BaAg5(0001) (P6/mmm) deposited on PrNbO4(010) (C2/c)
functional: ML-r2SCAN+rVV10
remark: this method failed a lab check
work of separation per unit area: 0.68 J m⁻²